Estimates for ideal, clean interfaces

ML-r²SCAN+rVV10 run on BiInO3(110) with a CoAl(110) overlayer (remark: this method failed a lab check: work of separation) finished: work of separation W_sep = 1.54 J/m2
ML-r²SCAN+rVV10 run on cubic PbTiO3(110) with a FePt(100) overlayer (remark: this method failed a lab check: work of separation) finished: work of separation W_sep = 1.75 J/m2
ML-r²SCAN+rVV10 run on CdF2(111) with a SrZnO2(001) overlayer finished: work of separation W_sep = 1.82 J/m2
ML-r²SCAN+rVV10 run on Bi3Se4(0001) with a ScSi(010) overlayer finished: work of separation W_sep = 1.8 J/m2
ML-r²SCAN+rVV10 run on P42/nmc Nb4O5(201) on Fm-3m Ac(111) finished: work of separation W_sep = 2.34 J/m2
ML-r²SCAN+rVV10 run on Sr(001)/HfC(110) (rock salt type) interface (remark: this method has passed no lab check, and failed one on pairs that react) finished: work of separation W_sep = 2.44 J/m2
ML-r²SCAN+rVV10 run on rhombohedral InSe(0001) with a Sm(0001) overlayer (remark: this method failed a lab check: work of separation) finished: work of separation W_sep = 1.98 J/m2
ML-r²SCAN+rVV10 run on Fm-3m Ac(111) on R-3m Bi2Te3(0001) (remark: this method failed a lab check: work of separation) finished: work of separation W_sep = 1.27 J/m2